# Neural-network predictions for known or invented materials

ML-r2SCAN with HSE06 band edges run on interface between Sn and c-BN(110) (remark: this method failed a lab check) finished: electron barrier = 2.3 eV
ML-r2SCAN with HSE06 band edges run on interface between Ta₂Co and Si(111), with Cl segregated at the interface (remark: this method failed a lab check) finished: electron barrier = 0.5 eV
ML-r2SCAN with HSE06 band edges run on interface between VAu₂ and GaN(101̄0) (remark: this method failed a lab check) finished: electron barrier = 0.8 eV
ML-r2SCAN with HSE06 band edges run on interface between BaGe and Si(110), with Y segregated at the interface (remark: this method failed a lab check) finished: electron barrier = 0.4 eV
ML-r2SCAN with HSE06 band edges run on CrB on GaP(001) (remark: this method failed a lab check) finished: electron barrier = 1.1 eV
ML-r2SCAN with HSE06 band edges run on interface between MoIr and CdSe(0001) (remark: this method failed a lab check) finished: electron barrier = -0.3 eV
ML-r2SCAN with HSE06 band edges run on interface between PtBi and SiGe(001) (remark: this method failed a lab check) finished: electron barrier = 0.8 eV
ML-r2SCAN with HSE06 band edges run on interface between Gd₃Si₅ and CdZnTe₂(110) (remark: this method failed a lab check; 4f levels left out) finished: electron barrier = 0.5 eV